Task: estimate the ML-DFT (r2SCAN) result for Zr3Ru (Immm).
Answer: plasma frequency 4.45 eV